{"compound": "ScRh3 on Si(111)", "method": "ML-DFT-r2SCAN", "interface energy E_int [J/m2]": -1.8}
{"compound": "HfIr3 on AlGaN2(000-1)", "method": "ML-DFT-r2SCAN", "interface energy E_int [J/m2]": 1.8}
{"compound": "CaPb3 in contact with 6H-SiC(000-1)", "method": "ML-DFT-r2SCAN", "interface energy E_int [J/m2]": 1.6}
{"compound": "ScSn2 in contact with Si(001)", "method": "ML-DFT-r2SCAN", "interface energy E_int [J/m2]": 0.6}
{"compound": "YS in contact with ZnS(001)", "method": "ML-DFT-r2SCAN", "interface energy E_int [J/m2]": -0.8}
{"compound": "Zr2Ni in contact with InGaAs2(110)", "method": "ML-DFT-r2SCAN", "interface energy E_int [J/m2]": -0.5}
{"compound": "MoP on Si(001), with segregated Pt", "method": "ML-DFT-r2SCAN", "interface energy E_int [J/m2]": 1.0}
{"compound": "YGa in contact with AlGaAs2(110)", "method": "ML-DFT-r2SCAN", "interface energy E_int [J/m2]": -0.5}
{"compound": "Co2Si in contact with 6H-SiC(000-1)", "method": "ML-DFT-r2SCAN", "interface energy E_int [J/m2]": 2.0}
{"compound": "HfMo2 in contact with InAlP2(110)", "method": "ML-DFT-r2SCAN", "interface energy E_int [J/m2]": 0.3}
{"compound": "Ti2Pd3 in contact with Si(001), with Y segregation", "method": "ML-DFT-r2SCAN", "interface energy E_int [J/m2]": -0.1}
{"compound": "ScCo in contact with β-Ga2O3(001)", "method": "ML-DFT-r2SCAN", "interface energy E_int [J/m2]": -2.8}
{"compound": "Ca2In on ZnSe(110)", "method": "ML-DFT-r2SCAN", "interface energy E_int [J/m2]": -2.2}
{"compound": "YPb3 in contact with InP(001)", "method": "ML-DFT-r2SCAN", "interface energy E_int [J/m2]": -0.1}
{"compound": "NbAl3 in contact with Ga2AsP(110)", "method": "ML-DFT-r2SCAN", "interface energy E_int [J/m2]": 1.3}
{"compound": "La2Ni3 in contact with ZnSe(001)", "method": "ML-DFT-r2SCAN", "interface energy E_int [J/m2]": -2.0}
{"compound": "HfC on AlGaN2(000-1)", "method": "ML-DFT-r2SCAN", "interface energy E_int [J/m2]": -0.3}
{"compound": "V2B3 in contact with GaP(001)", "method": "ML-DFT-r2SCAN", "interface energy E_int [J/m2]": 1.8}
{"compound": "Re in contact with Si(111), with F segregation", "method": "ML-DFT-r2SCAN", "interface energy E_int [J/m2]": 0.1}
{"compound": "LaH2 in contact with Si(111), with In segregation", "method": "ML-DFT-r2SCAN", "interface energy E_int [J/m2]": 0.1}
{"compound": "PtGe2 in contact with Ge(001)", "method": "ML-DFT-r2SCAN", "interface energy E_int [J/m2]": 0.8}
{"compound": "Mo3S4 in contact with Si(111), with Hf segregation", "method": "ML-DFT-r2SCAN", "interface energy E_int [J/m2]": 0.4}
{"compound": "ErAs on Ge(001)", "method": "ML-DFT-r2SCAN", "interface energy E_int [J/m2]": 0.9}
{"compound": "MoIr3 in contact with AlGaSb2(110)", "method": "ML-DFT-r2SCAN", "interface energy E_int [J/m2]": 0.8}
{"compound": "Pd3B on AlN(000-1)", "method": "ML-DFT-r2SCAN", "interface energy E_int [J/m2]": 1.9}
{"compound": "WIr in contact with diamond(110)", "method": "ML-DFT-r2SCAN", "interface energy E_int [J/m2]": 4.3}
{"compound": "Ti3SiC2 on Si(110), with segregated Pt", "method": "ML-DFT-r2SCAN", "interface energy E_int [J/m2]": -0.3}
{"compound": "ZrRu2 in contact with Ge(111)", "method": "ML-DFT-r2SCAN", "interface energy E_int [J/m2]": 0.2}
{"compound": "Zr3Si2 in contact with SiGe(110)", "method": "ML-DFT-r2SCAN", "interface energy E_int [J/m2]": 0.8}
{"compound": "GdSi2 in contact with AlGaN2(000-1)", "method": "ML-DFT-r2SCAN", "interface energy E_int [J/m2]": 0.4}
{"compound": "NiAs on ZnS(001)", "method": "ML-DFT-r2SCAN", "interface energy E_int [J/m2]": 1.1}
{"compound": "Ca5Au3 on CdSe(0001)", "method": "ML-DFT-r2SCAN", "interface energy E_int [J/m2]": -2.2}